Estimated by a model fitted to DFT

| formula | space group | system | method | result |
|---|---|---|---|---|
| GaSb-I | - | complex of Sb substituting for Ga and an extra, interstitial Fe atom | ML-estimated HSE06 | neutral complex dissociation energy 0.31 eV |
| bixbyite In2O3 | - | N_i defect in the first coordination shell of substitutional Sc on the In site | ML-estimated HSE06 | binding energy of the pair in charge state 0 0.41 eV |
| wurtzite AlN | - | As_Al substitutional defect and the Ti-on-Al substitution on neighbouring sites | ML-HSE06 | binding energy (positive if they attract) (As_Al(-2) + Ti_Al(-1) → As_Al–Ti_Al(-3)) 0.3 eV |
| wurtzite GaN | - | Br substituting for N paired with Li in place of one Ga atom | estimated HSE06 | binding energy (attraction positive) for Br_N(+2) + Li_Ga(-1) → Br_N–Li_Ga(+1) 2.21 eV |
| beta-Ga2O3 | C2/m | Ti on Ga's site next to interstitial vanadium (V, which isn't a vacancy) | estimated HSE06 | binding energy (Ti_Ga^+ + vanadium_i^2+ ⇌ (Ti_Ga-vanadium_i)^3+, positive if bound) -0.82 eV |
| monoclinic ZrO2 | P21/c | Ta-on-Zr substitution as a nearest neighbour of one Ta atom in place of a host Zr atom | surrogate HSE06 | binding energy (positive if they attract) (Ta_Zr(0) + Ta_Zr(+1) → Ta_Zr–Ta_Zr(+1)) 0.11 eV |
| silicon | - | nearest-neighbour pair of the Ga_Si substitutional defect and an interstitial N atom | surrogate HSE06 | binding energy (positive if they attract) (Ga_Si(-1) + N_i(+1) → Ga_Si–N_i(0)) 0.93 eV |
| o-HfO2 | Pca21 | W occupying one Hf site with the Li-on-Hf substitution as its nearest neighbour | ML-predicted HSE06 | fixed-charge binding energy for Li_Hf(-3) + W_Hf(-1) → Li_Hf–W_Hf(-4) -0.27 eV |
| 4H-SiC | - | F substituting for Si next to Ga in place of one Si atom | ML-estimated HSE06 | energy gain upon F_Si(-1) + Ga_Si(-1) → F_Si–Ga_Si(-2) 0.04 eV |
| α-Al2O3 | R-3c | P replacing an O atom next to substitutional Zn on the Al sublattice | surrogate HSE06 | pair binding energy at total charge 0 0.95 eV |
| molybdenite (MoS2) | P63/mmc | nearest-neighbour configuration of Hf at a site normally held by Mo and N substituting for S | surrogate HSE06 | complex binding energy with E_F at mid-gap -0.05 eV |
| zinc-blende InP | - | extra, interstitial Fe atom beside I replacing a P atom | ML-predicted HSE06 | charge-neutral pair binding energy 0.2 eV |
| zinc-blende GaP | - | complex of a vacant Ga site and one Sn atom in place of a host Ga atom at nearest-neighbour separation | estimated HSE06 | neutral binding energy 2.26 eV |
| crystalline InGaZnO4, with Ga and Zn ordered in rows | - | nearest-neighbor pair of Be in place of one In atom and substitutional As on the Ga sublattice | ML-HSE06 | binding energy (positive if they attract) (As_Ga(0) + Be_In(-1) → As_Ga–Be_In(-1)) 0.25 eV |
| wurtzite ZnO | P63mc | substitutional S on the O site directly beside the C-on-O substitution | surrogate HSE06 | pair binding energy for a Fermi level at mid-gap 0.44 eV |
| germanium | - | extra Be atom between lattice sites paired with Sn at a site normally held by Ge at nearest-neighbour distance | surrogate HSE06 | pair binding energy for a Fermi level at mid-gap 0.14 eV |
| cuprite Cu2O | - | Sn-on-Cu substitution in the first coordination shell of a vacant O site | ML-HSE06 | binding energy (positive if they attract) (Sn_Cu(+1) + v_O(0) → Sn_Cu–v_O(+1)) 0.5 eV |
| B1 MgO | - | B on the Mg site paired with Ca replacing a Mg atom | ML-HSE06 | binding energy (positive if they attract) (B_Mg(+1) + Ca_Mg(+1) → B_Mg–Ca_Mg(+2)) 0.51 eV |
| rhombohedral LaAlO3 | - | iron at an aluminum site next to substitutional hafnium on the lanthanum sublattice | ML-predicted HSE06 | binding energy for E_F pinned at mid-gap 0.15 eV |
| cubic GaAs | - | indium in place of one gallium atom next to silicon at an arsenic site | surrogate HSE06 | pair binding energy at total charge -1 -0.04 eV |
| hexagonal La2O3 | - | nearest-neighbour configuration of interstitial Mn and an extra Be atom between lattice sites | ML-HSE06 | charge-conserving binding energy for Be_i(+2) + Mn_i(+4) → Be_i–Mn_i(+6) -0.82 eV |
| anatase (TiO2) | - | vacancy of O next to interstitial Cr | ML-HSE06 | binding energy of the complex formed via v_O(+2) + Cr_i(+2) → v_O–Cr_i(+4) -0.08 eV |
| Hf0.5Zr0.5O2 in hafnia's polar orthorhombic form, with Hf and Zr in alternate (001) planes | - | As atom occupying a Hf site paired with substitutional Li on the Hf sublattice | ML-HSE06 | pair binding energy at total charge -4 0.01 eV |